{"compound": "monoclinic V₂Ga", "space_group": "P2₁/m, No. 11", "method": "ML-r2SCAN", "root mean square (RMS) electron velocity on the Fermi surface [×10⁵ m/s]": 2.2}
{"compound": "tetragonal Sc₄ZnRh₅", "space_group": "P4/mmm, No. 123", "method": "ML-r2SCAN", "root mean square (RMS) electron velocity on the Fermi surface [×10⁵ m/s]": 6.3}